Compound & Space group & Functional & Result \\
\hline
VIn$_2$Ga$_2$NiRh$_2$ & R3m, No. 160 & ML-r2SCAN & crystal binding energy relative to isolated atoms 4.23 eV per atom \\
Ba3V4Zn2Sn2 & P-3m1 & ML-r2SCAN & optical reflectivity R at 550 nm 46.2 % \\
YNbS3 & Pmc21 & ML-r2SCAN & estimated band gap volume deformation potential 0.22 eV \\
Hf$_5$PtIn$_4$ & P4/mmm, No. 123 & ML-r2SCAN & color coordinate L* 74.6 \\